CsInSiO$_4$ (R3, #146) by ML-HSE → estimated energy band gap 4.64 eV
tellurium dioxide (P2$_1$2$_1$2$_1$, #19), (011)-oriented surface, from the bulk band edges by ML-HSE → ionisation energy 6.87 eV
Ba$_2$Rh$_4$As$_3$ (I$\bar{4}$m2, #119), (103)-oriented surface by ML-r²SCAN → electron work function 3.34 eV
Im-3m Nb(100) on C2/m AlNbO4(001) by ML-r²SCAN+rVV10 (remark: this method failed a lab check) → ideal work of separation (W$_{sep}$) 1.70 J/m²
Ag$_7$NbS$_6$ (Pc, #7), Sr substitutional on Ag ($\mathrm{Sr_{Ag}}$) by ML-HSE (remark: further charges may be stable) → (0/1+) donor level above the valence band 1.62 eV
GeAs$_2$Se$_4$ (Cm, #8), $\mathrm{As_{i}}$ migration, ion charge: 1, path: the easiest by ML-r²SCAN on a learned potential's paths → barrier height for migration 0.58 eV
calcium metaantimonate (P$\bar{3}$1m, #162) by ML-r²SCANh → estimated energy band gap 4.71 eV
interface between Sn$_3$Lu and amorphous SiO$_2$ by ML-r²SCAN (remark: a learned potential made the glass) → work of separation W$_{sep}$ without relaxation 0.31 J/m²